Surrogate-model predictions

zinc-blende ZnTe, substitutional Si on the Zn sublattice diffusing with a Zn vacancy [-2]
functional: ML-predicted r2SCAN
kinetic barrier to long-range diffusion: 1.69 eV

HfO2, Pd in interstitial configuration in the 0 charge state, monoclinic
functional: estimated r2SCAN
hopping barrier for long-range diffusion: 2.34 eV

θ-Al2O3, As_O bound to a nearest-neighbour O vacancy in the -1 charge state
functional: ML-HSE06
diffusion barrier: 4.26 eV

YOF, Br atom at an interstitial site in the +3 charge state, rhombohedral
functional: surrogate HSE06
long-range migration barrier: 1.86 eV

bixbyite Y2O3, mobile interstitial Ge, q = -2
functional: estimated r2SCAN
migration enthalpy: 1.34 eV

SiC, In_Si with a neighbouring V_Si, q = 0, 4H
functional: ML-predicted r2SCAN
energy barrier for diffusion (excluding formation): 5.82 eV

TiSi2 in Fddd, Lu on Si moving with a neighbouring V_Si, C54
functional: estimated r2SCAN
migration barrier: 2 eV

zinc-blende CdTe, N on interstitial sites, q = 0
functional: ML-predicted r2SCAN
kinetic barrier to long-range diffusion: 0.84 eV